Rough figures, taken from calculations and perturbed at random

Calculations on mobile interstitial Sn in the 0 charge state in HfO2 (Pca21) (polar orthorhombic) with approximate r2SCAN yield a migration barrier (along [1 0 0]) of 1.67 eV.

With approximate HSE06, we obtain for the Cl_O-Zr_Al pair in α-Al2O3 a binding energy in the neutral charge state of 1.64 eV.